Machine-learning estimates, not calculations

wurtzite AlN in P63mc, Ca on Al's site next to In on Al's site | ML-predicted hybrid DFT (HSE06) (remark: shallow levels aren't counted) | charge-state transition level (0/−) under the CBM: 4.52 eV
periclase (magnesia), pair made of sodium replacing magnesium and carbon replacing oxygen | surrogate hybrid DFT (HSE06) (remark: shallow levels aren't counted) | charge-state transition level (5+/3+) under the CBM: 5.2 eV
β-silicon nitride in P63/m, pair made of tellurium replacing nitrogen and gallium replacing silicon | surrogate hybrid DFT (HSE06) (remark: shallow levels aren't counted) | charge-state transition level (2+/+) under the CBM: 5.25 eV
cubic scandium(III) oxide, pair made of a carbon interstitial defect and zirconium replacing scandium | estimated hybrid DFT (HSE06) (remark: shallow levels aren't counted) | donor ionization energy (+/0): 2.16 eV